Rough figures, taken from calculations and perturbed at random

## zinc-blende gallium phosphide (F-43m, No. 216), pair made of an oxygen-for-phosphorus substitution and a silicon-for-gallium substitution
approximate HSE06 hybrid DFT results
(0/2+) level relative to the valence band maximum: 0.71 eV

## wurtzite beryllium oxide, pair made of a boron-for-beryllium substitution and a beryllium vacancy
approximate HSE06 hybrid DFT results
(0/+) level relative to the valence band maximum: 1.48 eV

## wurtzite GaN (P63mc), Mn on Ga's site next to a vacancy of Ga
approximate HSE06 hybrid DFT results
(2-/-) level relative to the valence band maximum: 1.92 eV

## diamond cubic silicon, pair made of a substitutional gold atom and vanadium at an interstitial site
approximate HSE06 hybrid DFT results
(-/0) level relative to the valence band maximum: 0.32 eV